Output of a DFT surrogate (not first-principles results):

Crystal & Symmetry & Method & E$_{vac}$ − E$_{F}$ [eV] \\
\hline
orthorhombic NiAgB(0 1 0) & Cmcm & ML-r²SCAN & 4.2 \\